crystal	space group	theory	E_form [eV per atom]
TiOCl2	Imm2	ML-HSE06+D3	-2.3
Sc2NbFeIrPd4	Fm-3m, #225	ML-DFT-r2SCAN	-0.5
MgY4Al5	P4/mmm	ML-DFT-r2SCAN	-0.4
EuRhO3	P63/mmc	ML-r2SCAN+U	-2.1